Estimates, from a fitted model

For each compound: ML-estimated refractive index; ML-estimated static relative permittivity; ML-estimated band gap [electron volts]; ML-estimated volume per atom [Å³/atom]; ML-estimated formation enthalpy [eV/atom]
Be2AgAuO3F2 1.98 7.0 2.35 11.8 -1.83
KSbS3 2.34 12.7 2.07 27 -0.66
beryllium phosphide Be3P2 2.95 11.1 1.56 12.8 -0.49
EuInO3 2.15 17.2 3.16 13.5 -2.72
SmClTe 2.90 16.2 1.54 27 -2.06
La6S4ClN3 2.51 19.2 2.33 23 -2.26
CO3Sn 1.90 9.4 3.76 14.6 -1.48
Rb2SiAs2 2.49 10.0 1.57 32 -0.54
Al1.9B0.1O3 (Pccn) 1.69 8.1 8.00 10.0 -3.42
LiClO3 1.56 5.7 8.09 12.7 -0.78
Cd9B2C4Br8 2.18 9.3 2.58 24 -0.32
CaY2Si3O10 1.72 9.1 7.22 12.6 -3.52
KCaF3 1.38 7.1 10.86 16.8 -3.74
potassium iron tungsten oxide K2Fe2W3O12 1.91 9.6 2.18 15.4 -2.11
RbSrCuHCl4 1.67 6.9 4.33 25 -1.79
tantalum titanium silver oxide TaTiAgO5 2.30 45.5 3.05 12.4 -2.60